Estimates, from a fitted model

ML-estimated incompressibility [gigapascals]:
Rb(FeSb3)4 = 80
Li17C4 = 30
Ir2Sr2O7 = 170
CuTbRb3SO7 = 48
Co2GeH2O5 = 80
CuNbO2 = 150
Na2P2WO9 = 47
LaCu2B2 = 110
VRb2SiO5 = 53
Pm-3m YbB = 90
Re4Cd3C2O20 = 32
GeSe0.75S0.25 = 37
HgS0.35Se0.65 = 57
Co3HfNO5 = 150
BaHO2 = 43
Re0.9Ir0.1 = 380